Surrogate-model predictions for materials that may not exist (not first-principles results).

Al6As4O15 (C2/c) was studied in ML-hybrid DFT (HSE06), where its predicted band gap equals 5.30 eV.

ZnHf₂Zr₃Ta₂O₁₆ (P1, No. 1) was studied in ML-hybrid DFT (HSE06), where its predicted band gap equals 5.18 eV.

CeYH2Br4 (C2) was studied in ML-hybrid DFT (HSE06), where its predicted band gap equals 3.98 eV.

B1 LiF was studied in ML-hybrid DFT (HSE06), where its predicted band gap equals 10.63 eV.

Tb₂BiH₃ (C2/m, No. 12) was studied in ML-hybrid DFT (HSE06) (remark: 4f levels left out), where its predicted band gap equals 0.32 eV.

CsTl₃Se₂ (Pnnm, No. 58) was studied in ML-G0W0 with spin-orbit coupling, where its predicted band gap equals 1.18 eV.

LiLaO₂ (I4₁/amd, No. 141) was studied in ML-DD-r²SCANH, where its predicted band gap equals 5.80 eV.

C₈H₆LaAsO₈ (P-1, No. 2) was studied in ML-hybrid DFT (HSE06), where its predicted band gap equals 4.30 eV.